Machine-learning estimates, not calculations

orthorhombic Si2N2O, Ga_Si-Sn_Si complex by surrogate HSE06 => binding energy (positive if they attract) (Ga_Si(+1) + Sn_Si(0) → Ga_Si–Sn_Si(+1)) 0.15 eV
rock-salt MgO, nearest-neighbor pair of a missing oxygen atom and cadmium replacing a magnesium atom by ML-estimated HSE06 => fixed-charge binding energy (q = +2) 0.36 eV
bixbyite In2O3, hafnium replacing an indium atom paired with lithium in place of one indium atom by ML-estimated HSE06 => Fermi-level-dependent binding energy at mid-gap 1.02 eV
Hf0.5Zr0.5O2 in hafnia's polar orthorhombic form, with Hf and Zr in alternate (001) planes, B on Zr's site next to a vacancy of O by ML-predicted HSE06 => binding energy (attraction positive) for B_Zr(0) + v_O(+2) → B_Zr–v_O(+2) 1.41 eV
diamond-cubic Ge (space group Fd-3m), substitutional sulfur on the germanium sublattice next to a copper atom at an interstitial site by estimated HSE06 => binding energy, neutral complex from neutral partners 0.79 eV
polar orthorhombic HfO2 (space group Pca21), Zr_Hf-Co_i pair by ML-HSE06 => binding energy (positive if they attract) (Fermi level at the host's own trapped hole's level) 0.06 eV
2H-WSe2 (space group P63/mmc), substitutional La on the W sublattice paired with an extra, interstitial Cr atom by ML-HSE06 => binding energy for all-neutral constituents 2.53 eV
InGaZnO4 (space group P2/m), nearest-neighbour pair of Li at a site normally held by Ga and Be substituting for Zn, an ordered alloy by ML-HSE06 => equilibrium binding energy at the valence band's top 0.23 eV
zinc-blende InP (space group F-43m), nearest-neighbour configuration of a single Re atom replacing In and one Se atom in place of a host P atom by ML-HSE06 => neutral binding energy 0.24 eV
4H-SiC (space group P63mc), I replacing a Si atom paired with a Sc_Si substitution by estimated HSE06 => complex binding energy with E_F at the valence band's top 0.77 eV
zinc-blende SiGe, Pd on Si's site next to W on Ge's site, an ordered alloy by ML-HSE06 => E_B (neutral) 1.69 eV
diamond cubic Si (space group Fd-3m), complex of an extra, interstitial H atom and a K atom at an interstitial site by surrogate HSE06 => binding energy (positive if they attract) (H_i(-1) + K_i(+1) → H_i–K_i(0)) 0.97 eV